# Learned estimates of DFT results for materials that may not exist

ML-r2SCAN run on amorphous Se0.73Ge0.16In0.11 (remark: a learned potential made the glass) finished: static dielectric constant = 10.9
ML-r2SCAN run on amorphous germanium-hydrogen (92 at.% Ge and 8 at.% H, ρ = 2.207 g/cm³) (remark: a learned potential made the glass) finished: static dielectric constant = 21.2
ML-r2SCAN run on amorphous Sn0.81Al0.15Ga0.04O1.9 (remark: a learned potential made the glass) finished: static dielectric constant = 13.9
ML-r2SCAN run on amorphous Hf0.27La0.28Al0.23Sr0.22O1.52 (remark: a learned potential made the glass) finished: static dielectric constant = 16.9
ML-r2SCAN run on amorphous In47Sn40Ge13 oxide (remark: a learned potential made the glass) finished: static dielectric constant = 14.7
ML-r2SCAN run on amorphous Se0.92Ba0.08 (remark: a learned potential made the glass) finished: static dielectric constant = 10.3
ML-r2SCAN run on amorphous Te9Ga4Se87 (remark: a learned potential made the glass) finished: static dielectric constant = 11.0
ML-r2SCAN run on amorphous Si67Co33 oxide (remark: a learned potential made the glass) finished: static dielectric constant = 5.32
ML-r2SCAN run on amorphous P0.81B0.19O2.31 (remark: a learned potential made the glass) finished: static dielectric constant = 4.89
ML-r2SCAN run on amorphous Ti0.5La0.28Si0.22O1.86 (remark: a learned potential made the glass) finished: static dielectric constant = 19.7
ML-r2SCAN run on amorphous La45Si38Ga17 oxide (remark: a learned potential made the glass) finished: static dielectric constant = 14.2
ML-r2SCAN run on amorphous Ag0.45Te0.28Se0.27 (remark: a learned potential made the glass) finished: static dielectric constant = 25.0